Learned estimates of DFT results for materials that may not exist (not simulated directly):

We ran ML-PBEsol + spin-orbit coupling on Mn3Ga2Al [Cmmm] and found that its phonon-limited resistivity at 300 K is 26 μΩ cm.